Estimated by a model fitted to DFT

| Formula | Space group | System | Theory | Remark | Result |
|---|---|---|---|---|---|
| 3C-SiC | F-43m | Cl on C's site next to a vacancy of Si | ML-estimated HSE | - | binding energy of the complex (positive = bound) for Cl_{C}[+] + v_{Si}[−] → (Cl_{C}–v_{Si})[0] 5.05 eV |
| θ-Al2O3 | C2/m | v_{Al}-As_{Al} pair | estimated HSE | - | binding energy of the complex (positive = bound) for Fermi level in the middle of the gap 3.01 eV |
| monoclinic HfO2 | - | Mn_{i}-B_{Hf} pair | ML-predicted HSE | shallow levels aren't counted | E(4+/3+) - E_VBM 0.85 eV |